{"formula": "Ca-terminated calcium zirconate (010) (orthorhombic perovskite structure) covered by gold(001)", "xc": "ML-r2SCAN+rVV10 with HSE06 band edges", "n-type Schottky barrier [eV]": 2.83}
{"formula": "β-Al0.75Ga1.25O3–β-Al0.25In0.25Ga1.5O3 heterointerface, strained to β-Al0.75In0.5Ga0.75O3 (010)", "xc": "an ML model of a dielectric-dependent hybrid+SOC", "remark": "this method failed a lab check", "conduction band lineup (second layer measured from the first layer) [eV]": -0.70}
{"formula": "CoP (10-11) surface", "sg": "P63/mmc", "xc": "ML-DFT-r2SCAN", "WF [eV]": 5.04}
{"formula": "PuPtGa3", "sg": "I4mm", "xc": "ML-DFT-r2SCAN", "estimated E_gap [eV]": 0.00}